(102)-oriented tetragonal Ga5B3 surface (No. 140); ML-r2SCAN meta-GGA; surface energy per unit area 0.7 J/m^2